Estimates from a network trained on simulations (not simulated directly)

We ran ML-DFT (r2SCAN) on orthorhombic indium phosphate (Pccm, orthorhombic) and found that its lattice contribution to the thermal conductivity at 300 K (directional average, single isotope per element, r2SCAN + BTE) is 6 W m⁻¹ K⁻¹. We ran ML-r2SCAN, averaged at 300 K, over all directions on HfAs2O7 (P21/c) and found that its mean hole effective mass m_h* is 12 m0.